Al2BiSb in Pmc21, (120) surface
functional: ML-r²SCAN+rVV10
ionization energy: 4.82 eV

IrF3(10-14) (R-3c)/GaAs(100) (F-43m) heterojunction, fit 4
functional: ML-r²SCAN+rVV10 with HSE06 band edges
VBO (film relative to the substrate): -0.49 eV

USnTe in #139
functional: ML-r2SCAN
plasma frequency: 2.57 eV

SrTi3Au5 in #51
functional: ML-r2SCAN
plasma frequency: 2.36 eV

In0.25Ga0.75As/Zn0.5Cd0.5S0.125Se0.625Te0.25 on GaAs(001)
functional: ML-HSE06 + SOC
remark: this method failed a lab check
VBO (first layer relative to the second layer): 0.43 eV

melt-quenched amorphous Se0.51Ge0.4As0.09
functional: ML-HSE06
remark: a learned potential made the glass
estimated electronic band gap ignoring tail states: 1.89 eV

amorphous Si46Nb17H22N15 at 2.488 g/cm³
functional: ML-r²SCAN+rVV10
remark: a learned potential made the glass
formation energy per atom (E_form): -0.23 eV/atom

HoCo2B2Si in #139
functional: ML-r2SCAN
electron-phonon resistivity at 300 K: 18.1 μΩ·cm

Cs2ZnTe2 in P42/mcm, Zn vacancy, in the growth that favours it most
functional: ML-r²SCAN+rVV10 with HSE06 band edges
remark: further charges may be stable
formation energy with the Fermi level at midgap: 0.38 eV

Mg3Sb2(0001) (P-3m1)/CaO2(001) (I4/mmm) heterojunction
functional: ML-r²SCAN+rVV10 with HSE06 band edges
VBO (film relative to the substrate): 3.01 eV

TiNbSbO6 in #9, 300 K
functional: ML-r2SCAN
monoisotopic lattice thermal conductivity: 2.74 W m⁻¹ K⁻¹

(11-20)-oriented Sc2PdTe surface in #166
functional: ML-r²SCAN+rVV10
work function Φ: 3.60 eV

VMoSe2Te2 in #187
functional: ML-r²SCAN+rVV10
modulus of rigidity: 25.9 GPa

(011)-oriented Sm2Ir2Cu surface in #71
functional: ML-r2SCAN
surface energy per unit area: 1.43 J/m²

Sr22Li2Ca2ThZr2 in R-3m
functional: ML-PBEsol + SOC
electron-phonon resistivity at 300 K: 102 μΩ·cm

CaAgLaS3 in #11, Ag_Ca, in the growth limit that most favours this defect
functional: ML-r²SCAN with HSE06 band edges
remark: further charges may be stable
formation energy with the Fermi level at midgap: 0.43 eV